Estimates for ideal, clean interfaces

Calculations on the orthorhombic TiGe2(111)/tetragonal La2BiO2(103) interface with estimated r2SCAN+rVV10 yield a work of separation of 1.09 J/m².
With estimated r2SCAN+rVV10, we obtain for the hexagonal Lu(0001)/cubic LaTe(100) interface a work of separation of 1.49 J/m².
With estimated r2SCAN+rVV10, we obtain for the hexagonal TaSi2(10-10)/cubic CsF(110) interface (remark: this method failed a lab check: work of separation) a work of separation of 1.26 J/m².
With estimated r2SCAN+rVV10, we obtain for the rhombohedral RbHoSe2(0001)/cubic GaAs(110) interface a work of separation of 0.19 J/m².
Calculations on F-43m CuI(110) on Fm-3m PbS(111) with estimated r2SCAN+rVV10 yield a work of separation of 0.22 J/m².
Calculations on the hexagonal Ho(0001)/hexagonal SrAg5(11-21) interface with estimated r2SCAN+rVV10 yield a work of separation of 2.35 J/m².
With estimated r2SCAN+rVV10, we obtain for the monoclinic CaAl4O7(100)/monoclinic ZnSiO3(100) interface a work of separation of 1.63 J/m².
Calculations on the cubic Co2FeAl(110)/orthorhombic PtSi(011) interface with estimated r2SCAN+rVV10 yield a work of separation of 3.41 J/m².
With estimated r2SCAN+rVV10, we obtain for the cubic FeRh(100)/tetragonal Mn2Au(110) interface a work of separation of 3.16 J/m².
Calculations on the hexagonal Ti2GaN(0001)/cubic LaRh2(111) interface with estimated r2SCAN+rVV10 yield a work of separation of 3.19 J/m².
With estimated r2SCAN+rVV10, we obtain for the hexagonal Ho(0001)/tetragonal NbBO4(100) interface (remark: this method failed a lab check: work of separation) a work of separation of 3.19 J/m².
Calculations on C2/m NbAs2(20-1) on Pnma PdSi(011) with estimated r2SCAN+rVV10 yield a work of separation of 1.9 J/m².
With estimated r2SCAN+rVV10, we obtain for the tetragonal IrO2(101)/monoclinic ZnSiO3(100) interface (remark: this method failed a lab check: work of separation) a work of separation of 1.45 J/m².
With estimated r2SCAN+rVV10, we obtain for P63/mmc Os(0001) on Cmcm TaB(111) a work of separation of 5.55 J/m².
Calculations on the interface between RuAl(110) and CuAl2-structured Ni2B(112) with estimated r2SCAN+rVV10 (remark: this method has passed no lab check, and failed one on pairs that react) yield a work of separation of 4.37 J/m².
Calculations on the W(110) [Im-3m]/orthorhombic SiSe2(010) interface with estimated r2SCAN+rVV10 (remark: this method failed a lab check: work of separation) yield a work of separation of 2.15 J/m².
Calculations on the hexagonal MnSb(10-10)/tetragonal V3S(110) interface with estimated r2SCAN+rVV10 yield a work of separation of 2.09 J/m².
Calculations on Pmmn Cu3Al(021) on Fm-3m Ag(111) with estimated r2SCAN+rVV10 yield a work of separation of 2.45 J/m².
Calculations on the orthorhombic BaPd(010)/orthorhombic TaNi3(010) interface with estimated r2SCAN+rVV10 yield a work of separation of 2.42 J/m².
With estimated r2SCAN+rVV10, we obtain for the orthorhombic TaB(010)/orthorhombic Ba5Sb4(100) interface (remark: this method failed a lab check: work of separation) a work of separation of 2.32 J/m².
With estimated r2SCAN+rVV10, we obtain for the cubic SrTl(110)/cubic ZnGa2O4(110) interface (remark: this method failed a lab check: work of separation) a work of separation of 1.52 J/m².
With estimated r2SCAN+rVV10, we obtain for the orthorhombic Pt3Ge2(100)/cubic TmIn3(100) interface a work of separation of 3.09 J/m².
With estimated r2SCAN+rVV10, we obtain for Pnma BiF3(101) on P-3m1 Pr2O2S(0001) a work of separation of 1.15 J/m².
With estimated r2SCAN+rVV10, we obtain for the cubic Ag(111)/cubic Rh2P(111) interface a work of separation of 2.2 J/m².
Calculations on the interface between Pb(001) and Si3N4(0001) (β-silicon nitride type) with estimated r2SCAN+rVV10 (remark: this method failed its lab check) yield a work of separation of 0.73 J/m².
Calculations on P4/mmm CoPt(101) on P21212 Pd7Se4(010) with estimated r2SCAN+rVV10 yield a work of separation of 2.53 J/m².
With estimated r2SCAN+rVV10, we obtain for Fd-3m LaPt2(110) on Fm-3m ThO2(110) (remark: this method failed a lab check: work of separation) a work of separation of 1.54 J/m².
With estimated r2SCAN+rVV10, we obtain for the tetragonal ZnIn2Se4(001)/cubic NaCl(100) interface a work of separation of 0.46 J/m².
With estimated r2SCAN+rVV10, we obtain for the cubic Ta(111)/InSe(0001) [P6_3/mmc] interface (remark: this method failed a lab check: work of separation) a work of separation of 2.55 J/m².
With estimated r2SCAN+rVV10, we obtain for the tetragonal PtS(110)/cubic ZnFe2O4(111) interface a work of separation of 1.4 J/m².
With estimated r2SCAN+rVV10, we obtain for P63/mmc Nb2AlC(0001) on Pm-3m YbHg(100) a work of separation of 3.08 J/m².
With estimated r2SCAN+rVV10, we obtain for the cubic Mo(100)/tetragonal Fe2B(211) interface a work of separation of 4.75 J/m².